Values estimated by a neural network for known or invented materials (not first-principles results):

[ML-r²SCAN+rVV10] AgCaScTe3 [P21/m]: average electron effective mass = 0.49 m_e
[ML-r2SCAN] B3CsO9Sr4 [Pnma]: average electron effective mass = 0.53 m_e
[ML-r2SCAN] Li2Ag4Sb6O18·2H2O [P-1]: average electron effective mass = 0.39 m_e
[ML-r²SCAN+rVV10] AgAsGe2Se6 [C2/c]: average electron effective mass = 0.53 m_e
[ML-r2SCAN] CdNiO4Sr2 [C2]: average electron effective mass = 0.48 m_e
[ML-r²SCAN+rVV10] GaGe2LiP4 [I-42m]: average electron effective mass = 0.243 m_e
[ML-r²SCAN+rVV10] In6Sn4Ge3S17 [P-1]: average electron effective mass = 0.66 m_e
[ML-r²SCAN+rVV10] BaSrCaSe3 [P-3m1]: average electron effective mass = 0.44 m_e
[ML-r²SCAN+rVV10] C12H11F2VO2 [P-1]: average electron effective mass = 17.6 m_e
[ML-r2SCAN] CrCsH6Os [Cm]: average electron effective mass = 1.92 m_e
[ML-r2SCAN] Ga7Gd24O48Y [Cm]: average electron effective mass = 0.56 m_e
[ML-r²SCAN+rVV10] La2Rb3Se6Y [C2/m]: average electron effective mass = 0.62 m_e
[ML-r2SCAN] AcNaP2S6 [P-1]: average electron effective mass = 1.19 m_e
[ML-r²SCAN+rVV10] GaHI4 [I-4]: average electron effective mass = 1.14 m_e
[ML-r²SCAN+U] MoNaO8P2 [P212121]: average electron effective mass = 9.8 m_e
[ML-r²SCAN+rVV10] CoH8N6NiO14 [P1]: average electron effective mass = 13.0 m_e
[ML-r²SCAN+rVV10] CaCl7RbSb3Te [P-1]: average electron effective mass = 0.61 m_e
[ML-r2SCAN] Ca2H8KRb3 [Cccm]: average electron effective mass = 0.74 m_e
[ML-r²SCAN+rVV10] AlBr6Cs2K [Fm-3m]: average electron effective mass = 0.38 m_e
[ML-r2SCAN] FI5K6 [C2/m]: average electron effective mass = 0.37 m_e
[ML-r²SCAN+U] BaCaF7Ni [P21/c]: average electron effective mass = 20.6 m_e
[ML-r2SCAN] C17H20Br2O [P21]: average electron effective mass = 6.6 m_e
[ML-r2SCAN] Bi2CuF7 [C2/c]: average electron effective mass = 1.56 m_e
[ML-r2SCAN] Sr3P3N7 [P2/c]: average electron effective mass = 1.42 m_e